At the ML-r²SCAN level, CoFeTa2As2 (space group Pm) shows a hole eff. mass of 1.8 m_0.
At the ML-r²SCAN+U level, FeZn3B6O13 (space group Cm) shows a hole eff. mass of 36 m_0.
According to ML-r²SCAN+rVV10, Ag2Ba2SbP (space group P-6m2) has a hole eff. mass of 0.18 m_0.
According to ML-r²SCAN, RbSb(AsO4)2 (space group P-3) has a hole eff. mass of 4 m_0.
At the ML-r²SCAN level, VLaN3 (space group P21/c) shows a hole eff. mass of 1.6 m_0.
According to ML-r²SCAN, InBiTl2S4 (space group P41) has a hole eff. mass of 0.6 m_0.
According to ML-r²SCAN, AmNpRa2O6 (space group P222) has a hole eff. mass of 4 m_0.
According to ML-r²SCAN+rVV10, AgB26N27 (space group Cm) has a hole eff. mass of 2.0 m_0.
According to ML-r²SCAN+rVV10, Na2C6O4Br2·4H2O (space group P-1) has a hole eff. mass of 4 m_0.
According to ML-r²SCAN+U, SrCo3(VO4)3 (space group Imma) has a hole eff. mass of 8 m_0.
According to ML-r²SCAN+rVV10, MgAg2SiTe3S (space group P1) has a hole eff. mass of 0.7 m_0.
At the ML-r²SCAN+rVV10 level, C9H13N5O3 (space group P-1) shows a hole eff. mass of 9 m_0.
According to ML-r²SCAN+rVV10, NaMgBi (space group P4/nmm) has a hole eff. mass of 0.4 m_0.
At the ML-r²SCAN, averaged at 300 K, over all directions level, Ba2OI2 (space group Ibam) shows an average effective mass of holes of 2.1 m_0.
According to ML-r²SCAN+rVV10, GaIn3Te4 (space group P31m) has a hole eff. mass of 0.3 m_0.
At the ML-r²SCAN+rVV10 level, MgBeBr2Cl2 (space group Pmmn) shows a hole eff. mass of 2.5 m_0.
At the ML-r²SCAN level, AuGeP (space group Cc) shows a hole eff. mass of 0.24 m_0.
According to ML-r²SCAN, averaged at 300 K, over all directions, Ga5Tl3Te8 (space group P422) has an average effective mass of holes of 0.5 m_0.
At the ML-r²SCAN+rVV10 level, KCdPS4 (space group P21/m) shows a hole eff. mass of 1.3 m_0.
According to ML-r²SCAN, Ra2AcRuO6 (space group C2/m) has a hole eff. mass of 4 m_0.
At the ML-r²SCAN+rVV10 level, As9H6CoN6O2 (space group C2/m) shows a hole eff. mass of 2.5 m_0.
At the ML-r²SCAN+rVV10 level, PbSn2Li4Br16 (space group Cmcm) shows a hole eff. mass of 2.5 m_0.
According to ML-r²SCAN+rVV10, SnOS (space group Pm) has a hole eff. mass of 1.1 m_0.
According to ML-r²SCAN, Ga2Li2Se3O (space group C2) has a hole eff. mass of 0.8 m_0.
At the ML-r²SCAN level, MgY2Se4 (space group Fd-3m) shows a hole eff. mass of 0.9 m_0.
At the ML-r²SCAN level, Sc3KO5 (space group Pnma) shows a hole eff. mass of 4 m_0.
According to ML-r²SCAN+rVV10, U7Ag7PdPb2Cl48 (space group C2) has a hole eff. mass of 10 m_0.
According to ML-r²SCAN+rVV10, TlCsBr2 (space group P4/mmm) has a hole eff. mass of 0.4 m_0.
According to ML-r²SCAN+rVV10, SnTl3Na3Cl8 (space group R-3m) has a hole eff. mass of 1.9 m_0.
According to ML-r²SCAN+U+rVV10, Mo2MnF12 (space group P-1) has a hole eff. mass of 18 m_0.
At the ML-r²SCAN level, RbKN2F12 (space group C2/c) shows a hole eff. mass of 27 m_0.
At the ML-r²SCAN level, BiAl2TiKO7 (space group I-4c2) shows a hole eff. mass of 4 m_0.